a-B2O3-La2O3 (molar ratio 54:46) by ML-r2SCAN with HSE06's shift (remark: a learned potential made the glass; this method failed a lab check) -> estimated band gap energy by the Tauc method 6.18 eV
a-ZrO2–Bi2O3–Nb2O5 (67.5 mol% ZrO2, 27.2 mol% Bi2O3, 5.3 mol% Nb2O5) by ML-r2SCAN with HSE06's shift (remark: a learned potential made the glass; this method failed a lab check) -> estimated band gap energy by the Tauc method 3.71 eV